Estimated by a model fitted to DFT

According to ML-r2SCAN+rVV10, a film of Ba2PdF6(100) [Cmce] on Cu2CdSnTe4(001) [I-42m] has a work of separation of 0.51 J/m².